Neural-network predictions

formula, space group, case, theory, remark, result
GeSi, F-43m, "silicon antisite on the germanium site, in the growth that favours it most", ML-r2SCAN with HSE06 band edges, further charges may be stable, formation energy ΔEf with the Fermi level at the center of the bandgap 0.1 eV
ZrAg2TeO6, R-3, cobalt substitutional on silver, ML-r2SCAN with HSE06 band edges, further charges may be stable, (0/−) acceptor level above the valence band 3.4 eV
MoErO4F, P21/c, iron substitutional on molybdenum, ML-r2SCAN with HSE06 band edges, further charges may be stable; 4f levels left out, (+/0) donor level above the valence band 1.5 eV
a-Te49Sb33Ga18, -, -, ML-r2SCAN, a learned potential made the glass, dielectric constant κ (static) 31
Ni3CaSr2F12, R-3m, -, ML-r2SCAN+U, -, effective mass (holes) 9 mₑ
lead zirconate, Amm2, "oxygen vacancy hopping, ion charge: -2, path: the easiest", ML-HSE06 on a learned potential's paths, -, barrier height for migration 0.5 eV
VIr deposited on Si(001), -, -, ML-r2SCAN with HSE06 band edges, this method failed a lab check, n-type Schottky barrier 0.6 eV
"β-(Al0.625Ga0.375)2O3/β-(Al0.75Ga0.25)2O3 interface, (001) orientation, at the in-plane lattice constant of β-Al0.25Ga1.75O3", -, -, an ML model of a dielectric-dependent hybrid+SOC, this method failed a lab check, valence band offset (β-Al1.25Ga0.75O3 relative to β-Al1.5Ga0.5O3) 0.1 eV
AlSbTeS2, C2, -, ML-r2SCAN+rVV10, without LO-TO splitting, highest Γ-point phonon frequency 463 1/cm
RbSn2As2, R-3m, -, ML-optB86b-vdW, -, ΔHf -0.3 eV atom⁻¹
Hf3Ba4O10, Cmce, "neutral missing hafnium atom, Hf-rich", ML-r2SCAN, -, formation energy 15.6 eV
"Ge/SiGe (Ge content 53.125%) interface, (001) orientation, at the in-plane lattice constant of InP", -, -, ML-HSE06+SOC, this method failed a lab check, conduction band offset (Si0.46875Ge0.53125 relative to Ge) -0.1 eV
In0.625Al0.375P/GaAs0.1875P0.1875Sb0.625 on GaAs(001), -, -, ML-HSE06+SOC, this method failed a lab check, conduction band offset (GaAs0.1875P0.1875Sb0.625 relative to In0.625Al0.375P) 0.0 eV
"SiGe (Ge content 12.5%)/SiGe (Ge content 18.75%) interface, (001) orientation, at the in-plane lattice constant of Si0.75Ge0.25", -, -, ML-HSE06+SOC, this method failed a lab check, conduction band offset (Si0.8125Ge0.1875 relative to Si0.875Ge0.125) 0.1 eV
"PbHf0.75Ti0.25O3/SrZrO3 interface, (001) orientation, at the in-plane lattice constant of SrTiO3", -, -, an ML model of a dielectric-dependent hybrid+SOC, this method failed a lab check, valence band offset (PbHf0.75Ti0.25O3 relative to SrZrO3) 1.4 eV
a-Ge29As25Te23Se23, -, -, ML-r2SCAN+rVV10, a learned potential made the glass, energy of formation 0.0 eV atom⁻¹
Al0.125Ga0.875As0.5P0.5/In0.25Al0.25Ga0.5As on In0.625Al0.375As(001), -, -, ML-HSE06+SOC, this method failed a lab check, valence band offset (Al0.125Ga0.875As0.5P0.5 relative to In0.25Al0.25Ga0.5As) 0.1 eV
a-Te75Si14Ge11, -, -, an ML model of a learned potential, -, mass density 4.9 g/cm³
tin(IV) selenite, P21/c, "(10-2)-oriented surface, from the bulk band edges", ML-r2SCAN, -, E_vac − E_VBM 8.1 eV
ZnMgSi2N4, P3m1, temperature: 300, ML-r2SCAN, -, "average lattice thermal conductivity κL at 300 K without isotope scattering (Boltzmann transport equation, r2SCAN) 45 W/(m K)"
P63mc CdBr2(0001) [4H polytype] grown on P-31m PbSb2O6(10-11), -, -, ML-r2SCAN+rVV10 with HSE06 band edges, -, valence band offset (CdBr2 relative to PbSb2O6) -0.6 eV
CdAg2SiSe2S2, C2, -, ML-r2SCAN, -, conduction-band effective mass 0.19 mₑ
Pm-3m Cu3Au(111) deposited on Fm-3m Na2Se(111), -, -, ML-r2SCAN+rVV10 with HSE06 band edges, this method failed a lab check, n-type Schottky barrier 1.0 eV
MnZrP, Pnma, -, ML-r2SCAN, without LO-TO splitting, highest Γ-point phonon frequency 376 1/cm
Pd2MgSr, R-3m, -, ML-r2SCAN, -, plasma energy ħω_p 5.0 eV
GeAsSe, Pnna, "neutral missing germanium atom, Ge-rich", ML-r2SCAN+rVV10, -, formation energy 2.1 eV
Ga2Ca3N4, C2/c, manganese substitutional on gallium, ML-r2SCAN with HSE06 band edges, further charges may be stable, (0/−) acceptor level above the valence band 1.9 eV
La3Ta2O2N5, P63/mmc, "Ta migration by the interstitial mechanism, charge: 2, path: the easiest", ML-r2SCAN on a learned potential's paths, -, barrier height for migration 1.6 eV
Zn2MgO3, P-3m1, -, ML-r2SCAN, -, shear modulus of elasticity 90 GPa
Cs3Y(TaO4)2, P21, Zr on Y's site, ML-HSE06, further charges may be stable, (0/−) acceptor level above the valence band 5.8 eV
SbIr/a-ZrO2, -, -, ML-r2SCAN, a learned potential made the glass; this method failed a lab check, effective work function 4.7 eV
amorphous Al51W42Hf7 oxide, -, -, ML-r2SCAN+rVV10, a learned potential made the glass, mass density 5.0 g/cm³